Machine-learning estimates, not calculations

| Crystal | Symmetry | System | Functional | Result |
|---|---|---|---|---|
| wurtzite ZnO | P63mc | Ag_Zn-Hf_Zn pair | ML-predicted HSE06 | binding energy (positive if they attract) (Ag_Zn(-1) + Hf_Zn(+2) → Ag_Zn–Hf_Zn(+1)) 1.06 eV |
| rhombohedral perovskite LaAlO3 | - | Hf_Al substitutional defect and the Be interstitial side by side | ML-predicted HSE06 | reaction energy gain for Hf_Al(+1) + Be_i(+2) → Hf_Al–Be_i(+3) -0.22 eV |
| Ge | - | pair made of Na at an interstitial site and vanadium at an interstitial site | estimated DFT-HSE06 | pair binding energy (positive means attraction) for (Na_{i}–vanadium_{i})^{+2} from Na_{i}^{+1} + vanadium_{i}^{+1} 0.04 eV |
| zinc-blende GaP | - | Sn_Ga substitutional defect with the Ga vacancy as its nearest neighbour | ML-estimated HSE06 | binding energy (positive if they attract) (Sn_Ga(+1) + v_Ga(-3) → Sn_Ga–v_Ga(-2)) 1.11 eV |
| ZB GaAs | - | K_i-Na_i complex | estimated HSE06 | binding energy (positive if they attract) (between neutral defects) -0.07 eV |
| rutile SnO2 | - | nearest-neighbor pair of substitutional Ga on the Sn sublattice and C replacing an O atom | surrogate HSE06 | binding energy (positive if they attract) (between neutral defects) 3.69 eV |
| hexagonal La2O3 | - | nearest-neighbour configuration of the C-on-O substitution and an extra C atom between lattice sites | estimated HSE06 | reaction energy gain for C_O(+2) + C_i(0) → C_O–C_i(+2) 3.4 eV |
| hafnon, HfSiO4 | - | complex of Sb on the Si sublattice and substitutional Nb on the Hf site at nearest-neighbour separation | ML-predicted HSE06 | defect-pair binding energy for Nb_Hf(0) + Sb_Si(+1) → Nb_Hf–Sb_Si(+1) 0.25 eV |
| α-GaN | - | extra Li atom between lattice sites next to Y substituting for Ga | surrogate HSE06 | binding energy (positive if they attract) (Y_Ga(0) + Li_i(+1) → Y_Ga–Li_i(+1)) 0.11 eV |
| baddeleyite-type HfO2 | - | complex of interstitial Mn and an extra, interstitial O atom | estimated HSE06 | binding energy for E_F pinned at the host's own trapped hole's level -1.82 eV |
| HfZrO4 | Pc | P on the O sublattice and a single Cr interstitial on neighbouring sites, an ordered alloy | surrogate HSE06 | charge-conserving binding energy for P_O(-1) + Cr_i(0) → P_O–Cr_i(-1) 0.67 eV |
| silicon | - | Be_Si-Cu_i complex | ML-HSE06 | binding energy at E_F = mid-gap 1.14 eV |
| 4H-SiC | - | Co_i-K_i pair | ML-HSE06 | binding energy (attraction positive) for Co_i(0) + K_i(+1) → Co_i–K_i(+1) 0.33 eV |
| h-BN | P63/mmc | B_N-Ge_B pair | ML-HSE06 | binding energy (positive if they attract) (B_N(-2) + Ge_B(-1) → B_N–Ge_B(-3)) 0.36 eV |
| monoclinic ZrO2 | P21/c | nearest-neighbor pair of indium replacing a zirconium atom and calcium replacing a zirconium atom | ML-estimated HSE06 | stabilization energy of the pair in Ca_Zr(0) + In_Zr(0) → Ca_Zr–In_Zr(0) 0.82 eV |
| β-Ga2O3 | - | In on the Ga site next to a Ni interstitial | ML-HSE06 | complex binding energy with E_F at the conduction band's bottom 0.13 eV |
| α-quartz SiO2 | - | complex of Lu replacing a Si atom and S on the O site | ML-HSE06 | binding energy (positive if they attract) (Lu_Si(+1) + S_O(+2) + h⁺ → Lu_Si–S_O(+4)) 4.56 eV |
| alpha-Al2O3 | R-3c | complex of one Te atom in place of a host O atom and the Si_Al substitutional defect at nearest-neighbour separation | ML-estimated HSE06 | fixed-charge binding energy (q = +4) -0.81 eV |
| InGaZnO4 | P2/m | Ca on Zn's site next to Ge on Zn's site, an ordered alloy | ML-predicted HSE06 | binding energy associated with Ca_Zn(0) + Ge_Zn(+2) → Ca_Zn–Ge_Zn(+2) 0.09 eV |
| rutile TiO2 | - | F on O's site next to S on O's site | ML-estimated HSE06 | charge-neutral pair binding energy 0.06 eV |
| β-Si3N4 | - | P_N-Ta_Si complex | surrogate HSE06 | charge-neutral pair binding energy 0.46 eV |
| MgO | Fm-3m | B_Mg-Sn_Mg pair | ML-HSE06 | binding energy (positive if they attract) (B_Mg(+1) + Sn_Mg(+2) → B_Mg–Sn_Mg(+3)) 0.01 eV |
| diamond | - | nearest-neighbor pair of Ge at a C site and substitutional F on the C sublattice | ML-HSE06 | binding energy (positive if they attract) (between neutral defects) 2.65 eV |
| wurtzite AlN | P63mc | Mg-on-Al substitution and a single Cl atom replacing N side by side | surrogate HSE06 | association energy for Cl_N(+1) + Mg_Al(-1) → Cl_N–Mg_Al(0) 1.04 eV |